{"compound": "palladium copper sulfide (Pd6Cu5S)", "space_group": "Immm", "method": "ML-r2SCAN", "cohesive energy with SOC [eV atom⁻¹]": 4.1}
{"compound": "Ni-Pd compound NiPd4", "space_group": "Fm-3m", "method": "ML-r2SCAN", "cohesive energy with SOC [eV atom⁻¹]": 4.2}
{"compound": "Pt-Pd-Ga compound PtPdGa2", "space_group": "Cmcm", "method": "ML-r2SCAN", "cohesive energy with SOC [eV atom⁻¹]": 4.4}
{"compound": "AgBiSbS4", "space_group": "Imma", "method": "ML-r2SCAN", "cohesive energy with SOC [eV atom⁻¹]": 2.9}
{"compound": "Rh8Zn", "space_group": "Immm", "method": "ML-r2SCAN", "cohesive energy with SOC [eV atom⁻¹]": 4.9}
{"compound": "SeSi3", "space_group": "P4/mmm", "method": "ML-r2SCAN", "cohesive energy with SOC [eV atom⁻¹]": 4.1}
{"compound": "La3Mg7Pd4", "space_group": "C2/m", "method": "ML-r2SCAN", "cohesive energy with SOC [eV atom⁻¹]": 3.4}
{"compound": "thallium magnesium indium bromide (TlMg2In2Br7)", "space_group": "C2221", "method": "ML-r2SCAN+rVV10", "cohesive energy with SOC [eV atom⁻¹]": 2.9}
{"compound": "Pt-Pd-Ga compound Pt2PdGa", "space_group": "P1", "method": "ML-r2SCAN", "cohesive energy with SOC [eV atom⁻¹]": 4.7}
{"compound": "MgCu4Ge", "space_group": "F-43m", "method": "ML-r2SCAN", "cohesive energy with SOC [eV atom⁻¹]": 3.5}
{"compound": "La3SSe", "space_group": "P21/m", "method": "ML-r2SCAN", "cohesive energy with SOC [eV atom⁻¹]": 5.2}
{"compound": "silver potassium cesium telluride (AgKCs2Te4)", "space_group": "I-42m", "method": "ML-r2SCAN+rVV10", "cohesive energy with SOC [eV atom⁻¹]": 2.6}
{"compound": "La-Pt-Au compound La2Pt2Au", "space_group": "P4/mbm", "method": "ML-r2SCAN", "cohesive energy with SOC [eV atom⁻¹]": 5.4}
{"compound": "BeIn16Ge7Te32", "space_group": "I-4", "method": "ML-r2SCAN+rVV10", "cohesive energy with SOC [eV atom⁻¹]": 2.8}
{"compound": "Sn3Au2In", "space_group": "P4/mmm", "method": "ML-r2SCAN", "cohesive energy with SOC [eV atom⁻¹]": 3.1}
{"compound": "In-Ga-Fe-Ni compound In2Ga4Fe6Ni15", "space_group": "I222", "method": "ML-r2SCAN", "cohesive energy with SOC [eV atom⁻¹]": 4.3}
{"compound": "MnAs2O6", "space_group": "P-31m", "method": "ML-r2SCAN", "cohesive energy with SOC [eV atom⁻¹]": 4.5}
{"compound": "Hf2Zr2As2IrRu3", "space_group": "P1", "method": "ML-r2SCAN", "cohesive energy with SOC [eV atom⁻¹]": 6.3}
{"compound": "Ti-Ir-Pt compound Ti3Ir2Pt", "space_group": "Cmmm", "method": "ML-r2SCAN", "cohesive energy with SOC [eV atom⁻¹]": 6.2}
{"compound": "Ni-Pd compound Ni2Pd3", "space_group": "R-3m", "method": "ML-r2SCAN", "cohesive energy with SOC [eV atom⁻¹]": 4.3}
{"compound": "Ir4PdRuPt8Au2", "space_group": "P4/mmm", "method": "ML-r2SCAN", "cohesive energy with SOC [eV atom⁻¹]": 5.2}
{"compound": "GaHf3N4", "space_group": "Pm-3m", "method": "ML-r2SCAN+rVV10", "cohesive energy with SOC [eV atom⁻¹]": 6.6}
{"compound": "barium zirconium selenide (Ba2Zr3Se8)", "space_group": "C2/m", "method": "ML-r2SCAN+rVV10", "cohesive energy with SOC [eV atom⁻¹]": 5.1}
{"compound": "Y-Hf-Ga compound YHf2Ga4", "space_group": "I4/mmm", "method": "ML-r2SCAN", "cohesive energy with SOC [eV atom⁻¹]": 4.5}